Machine-learning estimates, not calculations

* 4H-SiC, Bi on Si's site next to interstitial H: ML-predicted HSE06 (remark: shallow levels aren't counted) transition level above valence band (+2/0) 1.12 eV
* HfO2 in P21/c, mobile interstitial Ru in charge state 0, monoclinic: estimated HSE06 diffusion barrier 2.7 eV